ML-LDA predicts that a (201)-oriented orthorhombic ZrPd2Ag surface (space group Pnma) has a γ_surf of 1.82 J m-2.